Rough figures, taken from calculations and perturbed at random

| Formula | Symmetry | System | Theory | Pair binding energy (P_Si (q = +1) + Sc_Si (q = 0) ⇌ (P_Si–Sc_Si) (q = +1), positive if bound) [eV] |
|---|---|---|---|---|
| 4H-SiC | P63mc | defect pair of phosphorus replacing silicon and scandium replacing silicon | approximate HSE06 | 0.5 |